Rough figures, taken from calculations and perturbed at random.

The approximate HSE06 data give the binding energy (positive if they attract) (between neutral defects) for Si_Al–Zn_Al in wurtzite aluminum nitride (P6₃mc, hexagonal) as 5.64 eV.
The binding energy (positive if they attract) (between neutral defects) that approximate HSE06 assigns to Ga_Si–Ge_Si in 4H-silicon carbide is 0.19 eV.
Method: approximate HSE06; property: binding energy (positive if they attract) (between neutral defects); structure: Cl_C–V_Si in 4H-silicon carbide (remark: v_Si can rearrange into a lower defect); value: 7.3 eV.
For Al_B–Al_B in hexagonal boron nitride (remark: Al_B–Al_B(0) has rearranged away from the named sites), approximate HSE06 gives the binding energy (positive if they attract) (between neutral defects) as 0.8 eV.
With approximate HSE06, the binding energy (positive if they attract) (between neutral defects) for Ag_Cd–Ga_Cd in cubic cadmium telluride is about 2.02 eV.
